Learned estimates of DFT results for known or invented materials (not simulated directly)

We ran ML-r2SCAN and r2SCAN+rVV10 on Sc2Ge2PF17 (P1, no. 1) and found that its optical reflectivity at photon energies below E_g is 0.036. When Ti3In2TeSeO12 (Cmmm) is calculated with ML-r2SCAN+U and HSE06, the optical reflectivity at photon energies below E_g is 0.16. When SnSr3Se4 (P4/mmm, no. 123) is calculated with ML-r2SCAN and r2SCAN+rVV10, the optical reflectivity at photon energies below E_g is 0.25. We ran ML-HSE06 on Cs6Mg2InGa3Bi8 (P3) and found that its optical reflectivity at photon energies below E_g is 0.27.